Machine-learning estimates, not calculations

| compound | functional | work per unit area to separate the interface into two free surfaces [J/m2] |
|---|---|---|
| Mo<sub>3</sub>B<sub>2</sub>(110) [P4/mbm]/TaN(10-11) [P-6m2] interface | surrogate r2SCAN+rVV10 | 4.54 |